These notes report only estimates from a machine-learned model of what the named methods would give, not calculations or measurements. Some random noise has been added.

As for ZrNi3 (relaxed from COD 1523228) on Si(001) with a single B atom replacing Si at the interface (remark: an idealized interface), the best-site segregation energy with ML-r2SCAN comes out at -1.4 eV.
Evaluating the best-site segregation energy for a single Mg atom replacing Si where Zr5Ge3 meets Si(001) (remark: an idealized interface) with ML-r2SCAN gives -4.3 eV.
The table lists the ML-r2SCAN best-site segregation energy for substitutional Be at the La/Si(110) interface (remark: an idealized interface) as -1.9 eV.
Density functional theory with ML-r2SCAN puts the interface segregation energy for an extra C atom between lattice sites at the Sc3Si5 (AlB2 type with ordered vacancies)/Ge(001) interface (remark: an idealized interface) at -2.2 eV.
Next is Be substituting for Si placed at the PtSn2-on-Si(001) interface (remark: an idealized interface), where ML-r2SCAN puts the interfacial segregation energy at -2.2 eV.
For one C atom in an interstitial position in the interfacial region of amorphous Al0.8Y0.2O1.5/Ge(001) (remark: an idealized interface; a learned potential made the glass), the interfacial segregation energy (energy at the preferred interface site, taking the semiconductor interior as zero) expected from ML-r2SCAN is about -0.8 eV.
ML-r2SCAN | the CaGe/Si(001) interface with W at an interstitial site (remark: an idealized interface) | segregation energy per dopant atom | about -1.16 eV
In the case of the Li_i defect at an interface site in the Ru/SiGe(001) stack (remark: an idealized interface), the solute segregation energy (energy with the dopant at its preferred interface site less that with it in the semiconductor) from ML-r2SCAN is about -0.74 eV.
